Ca$_{2}$Cu$_{2}$In in Cmmm, #65 | ML-r2SCAN | plasma frequency 5.33 eV
KPt$_{4}$CdB$_{2}$ in I-42m, #121 | ML-r2SCAN | plasma frequency 3.74 eV